The numbers that follow are not calculations or measurements: all are machine-learned estimates of what the specified method would give. Some random noise has been added.

[ML-predicted r2SCAN] The interfacial segregation energy for one Cr atom in an interstitial position at the interface between YRh (relaxed from COD 2310893) and Si(001) (remark: an idealized interface) is -1.7 eV.
For Be at a site normally held by Ge at the boundary between Ge(111) and a film of TaGe2 (remark: an idealized interface), the segregation energy per dopant atom expected from ML-predicted r2SCAN is about -0.3 eV.
Using ML-predicted r2SCAN, we find that the segregation energy for a substitutional C atom sitting between the Zr6FeAl2 film and the Si(001) surface (remark: an idealized interface) is about -0.6 eV.
Question: For the amorphous Si0.6Ca0.4O1.16N0.29/SiGe(001) interface with a substitutional Te atom (remark: an idealized interface; a learned potential made the glass), what is the bulk-to-interface transfer energy (dopant energy at the best interface site minus that in the semiconductor) in ML-predicted r2SCAN? Answer: -0.7 eV.
Modelling interstitial Pd placed at the MoNi4 (relaxed from COD 1523776)-on-Si(111) interface (remark: an idealized interface) with ML-predicted r2SCAN, one finds that the dopant segregation energy (positive if the dopant prefers the semiconductor interior to every interface site) is -1.11 eV.
Based on ML-predicted r2SCAN, the segregation energy (energy change on moving the dopant from inside the semiconductor to its most stable interface site) for a single Ga atom replacing Si at the Si(111) face beneath a layer of V3Ge (remark: an idealized interface) is estimated at -1.0 eV.
For the bulk-to-interface transfer energy (dopant energy at the best interface site minus that in the semiconductor) of a single In atom replacing Si in the interfacial region of TaN (rock salt)/Si(111) (remark: an idealized interface), ML-predicted r2SCAN yields about -1.24 eV.
[ML-predicted r2SCAN] The best-site segregation energy (interface minus semiconductor interior) for substitutional N at the junction of ScRh3 (relaxed from COD 2310176) and SiGe(001) (remark: an idealized interface) is about -2.1 eV.
We consider substitutional Mg on the Si site at the NbPtSi/Si(001) interface (remark: an idealized interface), for which the ML-predicted r2SCAN segregation energy (minimum dopant energy over interface sites minus its energy within the semiconductor) is about -3.3 eV.
Density functional theory with ML-predicted r2SCAN puts the segregation energy (negative when the best interface site is more stable than a site inside the semiconductor) for the Ga-on-Si substitution at the interface between amorphous Ta0.8B0.2O2.3 and Si3Ge(001) (remark: an idealized interface; a learned potential made the glass) at 0.2 eV.
For an interface between RuO2 and Si(110) containing the Pt_i defect (remark: an idealized interface), the interfacial segregation energy (energy at the preferred interface site, taking the semiconductor interior as zero) expected from ML-predicted r2SCAN is about -0.9 eV.
Our ML-predicted r2SCAN estimate of the interfacial segregation energy for interstitial Ag placed at the Zr-on-Ge(001) interface (remark: an idealized interface) is -3.19 eV.
The ML-predicted r2SCAN data give the interface segregation energy (referenced to the dopant inside the semiconductor, negative if the best interface site attracts it) for the Ti2Cu3/Ge(001) heterointerface hosting the Ni_i defect (remark: an idealized interface) as -1.9 eV.
The interfacial segregation energy (energy at the preferred interface site, taking the semiconductor interior as zero) for interstitial Pt at the junction of Mo (bcc) and Si(110) (remark: an idealized interface), according to ML-predicted r2SCAN, is -2.3 eV.
If you need the segregation energy per atom (most stable interface position minus a position inside the semiconductor) for a single Fe interstitial at the interface of Si(111) with an overlayer of NbNi3 (remark: an idealized interface), ML-predicted r2SCAN gives -2.02 eV.
